# Learned estimates of DFT results for materials that may not exist (not calculations)

Compound; Functional; Remark; E_c − E_F at the interface [eV]
Tl(0001)–monolayer GaS interface; ML-r2SCAN+rVV10 with HSE06 band edges; this method failed a lab check; 0.32
RuAl(110)–monolayer SnSe₂ interface; ML-r2SCAN+rVV10 with HSE06 band edges; this method failed a lab check; 0.35
monolayer PdSe2 on CoSi2(111); ML-r2SCAN+rVV10 with HSE06 band edges; this method failed a lab check; 1.02
HfTe₂–monolayer WS₂ interface; ML-r2SCAN+rVV10 with HSE06 band edges; this method failed a lab check; 1.06
monolayer ZrSe2 on TaN(100); ML-r2SCAN+rVV10 with HSE06 band edges; this method failed a lab check; 0.24
Ir(100)–monolayer Bi₂Se₃ interface; ML-r2SCAN+rVV10 with HSE06 band edges; this method failed a lab check; -0.50
Mo(110)–monolayer PdS₂ interface; ML-r2SCAN+rVV10 with HSE06 band edges; this method failed a lab check; 1.07
CoSi₂(111)–monolayer GeS interface; ML-r2SCAN+rVV10 with HSE06 band edges; this method failed a lab check; 1.29
IrO₂(110)–monolayer SnO interface; ML-r2SCAN+rVV10 with HSE06 band edges; this method failed a lab check; 2.24
VSe₂–monolayer GaTe interface; ML-r2SCAN+rVV10 with HSE06 band edges; this method failed a lab check; 1.41
monolayer MoSSe (S side down) on Zr(0001); ML-r2SCAN+rVV10 with HSE06 band edges; this method failed a lab check; 0.74
TiS₂–monolayer h-BN interface; ML-r2SCAN+rVV10 with HSE06 band edges; this method failed a lab check; 3.99
Ir(111)–monolayer ZrS₃ interface; ML-r2SCAN+rVV10 with HSE06 band edges; this method failed a lab check; 0.26
Ag(100)–monolayer BiOI interface; ML-r2SCAN+rVV10 with HSE06 band edges; this method failed a lab check; -0.57
Y(0001)–monolayer PtTe₂ interface; ML-r2SCAN+rVV10 with HSE06 band edges; this method failed a lab check; 0.98
In(101)–monolayer PbI₂ interface; ML-r2SCAN+rVV10 with HSE06 band edges; this method failed a lab check; -0.26
TiSe₂–monolayer BiOCl interface; ML-r2SCAN+rVV10 with HSE06 band edges; this method failed a lab check; 0.79
monolayer WSi2N4 on Pb(100); ML-r2SCAN+rVV10 with HSE06 band edges; this method failed a lab check; 0.78
Fe(110)–monolayer InSe interface; ML-r2SCAN+rVV10 with HSE06 band edges; this method failed a lab check; 0.65
monolayer BiOI on TaN(100); ML-r2SCAN+rVV10 with HSE06 band edges; this method failed a lab check; -0.80
NbC(100)–monolayer ZrS₂ interface; ML-r2SCAN+rVV10 with HSE06 band edges; this method failed a lab check; 0.31
monolayer GeSe on Cu(110); ML-r2SCAN+rVV10 with HSE06 band edges; this method failed a lab check; 0.86
Mg(0001)–monolayer PdS₂ interface; ML-r2SCAN+rVV10 with HSE06 band edges; this method failed a lab check; 0.75
Al(111)–monolayer MoSSe (Se side down) interface; ML-r2SCAN+rVV10 with HSE06 band edges; this method failed a lab check; 0.68